Task: estimate the ML-r²SCAN+rVV10 result for a (010)-oriented orthorhombic Ca2MgO3 surface in Cmce.
Answer: ionization energy 4.2 eV

Task: estimate the ML-r2SCAN result for non-crystalline Si-Sr-Zr-O-N (cation ratio Si:Sr:Zr = 54:34:12, N/(N+O) = 0.55) (remark: a learned potential made the glass).
Answer: static dielectric constant 12

Task: estimate the ML-r²SCAN, quasi-harmonic to first order result for monoclinic Er2C2As in C2/c.
Answer: mean linear thermal expansion at 300 K by r2SCAN 9 10⁻⁶/K

Q: What does ML-r2SCAN give for triclinic Hg2OCl2 in P-1?
A: The shear modulus is 8 GPa.

Task: estimate the ML-r2SCAN result for tetragonal Ti5AuZn4 in P4/mmm.
Answer: predicted band gap 0.0 eV

Q: What does ML-r2SCAN give for a (01-12)-oriented trigonal Nb2Rh3Mo4 surface in P-3m1?
A: The surface energy is 2.6 J/m2.

Task: estimate the ML-r2SCAN result for monoclinic Cu2ZnSiTe2S2 in C2 (remark: without LO-TO splitting).
Answer: highest zone-center phonon frequency 449 cm-1

Task: estimate the ML-r2SCAN result for the (0001) surface of Li6Ge3Pb3S11 in R3m.
Answer: ionization energy 5.2 eV

Q: What does ML-r²SCAN+rVV10 give for rhombohedral HfMnGe2Br12 in R3?
A: The mean electron effective mass is 3 m_e.

Q: What does ML-r2SCAN give for a single Cr ↔ Ti site swap in orthorhombic ZrTiCr4Si5 in Cmcm (charge: 0)?
A: The energy to exchange two nearby atoms is 1.0 eV.

Q: What does ML-r2SCAN give for a neutral vacant Mg site in tetragonal SrMgAgSn2 in I-4m2 (under magnesium-rich conditions)?
A: The formation energy is 1.2 eV.

Q: What does ML-HSE06 give for the (001) surface of BaBi2B4O10 in P-1 (from the bulk band edges)?
A: The ionization energy is 6.2 eV.

Task: estimate the ML-r2SCAN result for orthorhombic ScAg2Zn9 in Cmmm.
Answer: predicted band gap 0.0 eV

Q: What does ML-HSE06 give for tetragonal LiGdUF8 in I-4?
A: The predicted band gap is 3.5 eV.

Task: estimate the ML-r²SCAN+U result for monoclinic Ca2ZrBaO6 in P2_1/c (remark: without LO-TO splitting).
Answer: highest zone-center phonon frequency 788 cm-1

Q: What does ML-r²SCAN+U give for tetragonal LiMoO4 in I4_1/a?
A: The predicted band gap is 2.7 eV.

Q: What does ML-HSE06+SOC give for the interface of In0.1875Ga0.8125As0.625Sb0.375 with ZnSe1−xTex (x = 0.5) (substrate: InP(001)) (remark: this method failed a lab check)?
A: The electron barrier from the first layer into the second is 0.6 eV.

Task: estimate the ML-HSE06 result for orthorhombic Tm3FeO6 in Cmc2_1.
Answer: electronic permittivity 4.0

Q: What does ML-r²SCAN with HSE06 band edges give for LaRh3 on 3C-SiC(001) (remark: this method failed a lab check)?
A: The electron barrier is 0.7 eV.

Q: What does an ML model of the study of adsorption in HSE06 (starting from r²SCAN's structures) give for a (111)-oriented tetragonal CuSiSb surface in P4/nmm?
A: The adsorption energy of COOH by HSE06 is -0.7 eV.

Task: estimate the ML-r²SCAN+rVV10 with HSE06 band edges result for P-4m2 InGaSb2(001) [zincblende (100)] on F-43m CdTe(100).
Answer: valence offset (film less substrate) 0.9 eV

Task: estimate the ML-r²SCAN+rVV10 result for hexagonal Sm6BeCr2CoS7O7 in P6_3.
Answer: mean electron effective mass 9 m_e

Q: What does ML-r²SCAN+rVV10 give for bilayer CuC2NH2Br (remark: this method failed a lab check)?
A: The work of separation is 0.27 J/m².

Task: estimate the ML-r2SCAN result for Fr2RbSi54As18 in P212121.
Answer: predicted band gap 0.0 eV